Estimated by a model fitted to DFT

formula & space group & system & functional & remark & result \\
\hline
monoclinic HfO$_2$ & P2$_1$/c & complex of Na substituting for Hf and Sc substituting for Hf & ML-predicted DFT-HSE06 & shallow levels aren't counted & (4-/2-) charge transition level above the VBM 2.03 eV \\
theta-Al$_2$O$_3$ & - & complex of Li substituting for Al and N substituting for O & estimated DFT-HSE06 & shallow levels aren't counted & (0/+) charge transition level above the VBM 1.9 eV \\
HfZrO4 & Pc & La on Hf's site next to Si on Zr's site, an ordered alloy & ML-predicted DFT-HSE06 & - & pair binding energy for (La$_{\mathrm{Hf}}$-Si$_{\mathrm{Zr}}$)$^{2+}$ formed from La$_{\mathrm{Hf}}^{+}$ + Si$_{\mathrm{Zr}}^{+}$ (energy released on pairing) 0.66 eV \\